Machine-learning estimates for real and hypothetical materials (not simulated directly):

We ran ML-HSE06 hybrid DFT on H2YBiO6 (space group P21/c) and found that its optical permittivity ε_opt is 4.0.